Values estimated by a neural network for known or invented materials:

GaCrTaO6 (110) (space group P4_2nm, No. 102) (from the bulk band edges) was studied in ML-DFT (r2SCAN), where its ionization energy equals 6.73 eV. Within ML-DFT (r2SCAN), BaSc2AlS2F7 (space group C2/c, No. 15) is found to have an E_f of -3.59 eV/atom.